Surrogate-model predictions for known or invented materials.

Crystal & Space group & System & Theory & Remark & Result \\
\hline
Sr9Ca2Y3Mn4Fe3O26 & P2_1/c & - & ML-r2SCAN+U and HSE06 & - & ε(0) 19.0 \\
amorphous Si94Al6 oxynitride with 75% N & - & - & ML-r2SCAN with HSE06's shift & a learned potential made the glass; this method failed a lab check & estimated Tauc bandgap E_g 4.84 eV \\
Rb2CuScCl6 & Fm-3m & - & ML-r2SCAN+rVV10 & - & conduction-band effective mass 2.71 m₀ \\
PdTe2–monolayer PdS2 interface & - & - & ML-r2SCAN+rVV10 & - & energy per unit area to separate the interface into unrelaxed slabs 0.30 J/m^2 \\
KAsO3 (potassium metaarsenate) & P2_1/c & (0 0 1) surface, from the bulk band edges & ML-r2SCAN meta-GGA & - & VBM depth below vacuum 7.04 eV \\
Sr3NiNb2O9 & P-3m1 & (01-12) surface & an ML model of the study of adsorption in HSE06+D4 (starting from r2SCAN's structures) & - & OH adsorption energy (HSE06+D4) 1.01 eV \\
amorphous Y64Nb23Fe13 oxide & - & - & ML-r2SCAN meta-GGA & a learned potential made the glass & static dielectric constant 20.5 \\
ErInSe2 & P6_3/mmc & neutral Se-site vacancy, Se-rich & ML-r2SCAN+rVV10 & - & energy of formation 4.10 eV \\
CuPt2SnO7 & P-1 & - & ML-r2SCAN+U and HSE06 & - & electronic dielectric constant 5.95 \\
RaSO4 & P4_2/mcm & (1 0 2) surface & ML-r2SCAN meta-GGA & - & VBM depth below vacuum 6.41 eV \\
SrCu3O4 & Cmmm & (0 1 0) surface, from the bulk band edges & ML-HSE06 hybrid DFT & - & VBM depth below vacuum 4.90 eV \\
monolayer ZrSe2 on Ti(10-11) & - & - & ML-r2SCAN+rVV10 & - & energy per unit area to separate the interface into unrelaxed slabs 2.79 J/m^2 \\
TaIrTe4 (001) [Pmn2_1]/Ta2Se (001) [P4/nmm] stack & - & - & ML-r2SCAN+rVV10 & this method failed a lab check & interface separation energy 0.39 J/m^2 \\
TbSeI & Pbca & - & ML-DD-RSH-CAM with spin-orbit coupling & 4f levels left out & estimated E_gap 3.39 eV \\
MgAu (100) [Pm-3m]/SrZnO2 (101) [Pnma] stack & - & - & ML-r2SCAN+rVV10 & this method failed a lab check & interface separation energy 1.34 J/m^2 \\
Zr6IrC4 & Cmcm & (1 3 2) surface & ML-r2SCAN meta-GGA & - & surface energy γ 2.03 J/m^2 \\